formula & space group & case & functional & remark & result \\
\hline
PdSO$_{4}$ & C2/c & F-on-O substitution & ML-hybrid DFT (HSE06) & further charges may be stable & trap level E$_{t}$ − E$_{v}$ (0/−) 1.5 eV \\
C10H10Cl2O3 & P21 & - & ML-r2SCAN+rVV10 & - & incompressibility 12 GPa \\
Sc$_{5}$Lu$_{3}$O$_{12}$ & Ia-3d & - & ML-DFT (r2SCAN) & - & estimated energy band gap 4.3 eV \\
ML MoS$_{2}$ on a Mg(0001) electrode & - & - & ML-r2SCAN+rVV10 with HSE06 band edges & this method failed a lab check & Φ$_{Bn}$ 0.4 eV \\
Ga(010) bonded to In$_{2}$O$_{3}$(0001) (corundum type) & - & - & ML-r2SCAN+rVV10 & this method failed a lab check & interface separation energy 1.4 J m-2 \\
In$_{0.5625}$Al$_{0.4375}$As$_{0.5625}$Sb$_{0.4375}$/In$_{0.25}$Ga$_{0.75}$As$_{0.5625}$Sb$_{0.4375}$ heterojunction grown on InP(001) & - & - & ML-HSE06 + SOC & this method failed a lab check & conduction-band edge of In$_{0.25}$Ga$_{0.75}$As$_{0.5625}$Sb$_{0.4375}$ above that of In$_{0.5625}$Al$_{0.4375}$As$_{0.5625}$Sb$_{0.4375}$ -0.3 eV \\
amorphous Sn54Ti41Zr5 oxide & - & - & ML-r2SCAN+rVV10 & a learned potential made the glass & per-atom formation energy -2.5 eV atom⁻¹ \\
amorphous Ni$_{72}$Ir$_{22}$P$_{6}$ & - & - & ML-DFT (r2SCAN) & a learned potential made the glass; the modulus is about 15% above a fully relaxed glass's & Young's modulus 137 GPa \\
In$_{2}$Hg$_{3}$O$_{6}$ & P6$_{3}$/mcm & - & ML-DFT (r2SCAN) & - & m$_{h}$* 2.2 mₑ \\
BaP$_{2}$O$_{6}$ & P-31m & - & ML-DFT (r2SCAN) & - & high-frequency dielectric constant ε$_{∞}$ (r2SCAN) 3.0 \\
InP$_{0.8125}$As$_{0.1875}$/GaSb heterojunction grown on In$_{0.9375}$Ga$_{0.0625}$P(110) & - & - & ML-HSE06 + SOC & this method failed a lab check & conduction-band edge of GaSb above that of InAs$_{0.1875}$P$_{0.8125}$ 0.4 eV \\
Ga$_{2}$AsSb(110)/YRh$_{5}$ interface & - & - & ML-r2SCAN with HSE06 band edges & this method failed a lab check & Φ$_{Bn}$ 0.1 eV \\
H6Ti7N14 & R-3 & (10-11) surface & ML-DFT (r2SCAN) & - & E$_{surf}$ 0.7 J m-2 \\
BiAsO4 & C2/c & (110) surface & ML-DFT (r2SCAN) & - & E$_{surf}$ 0.6 J m-2 \\
amorphous Ge$_{42}$Ga$_{4}$Se$_{54}$ & - & - & ML-r2SCAN+D3 & a learned potential made the glass & estimated gap without tail states 1.6 eV \\
YNi on AlN(000-1) & - & - & ML-r2SCAN with HSE06 band edges & this method failed a lab check & Φ$_{Bn}$ 2.2 eV \\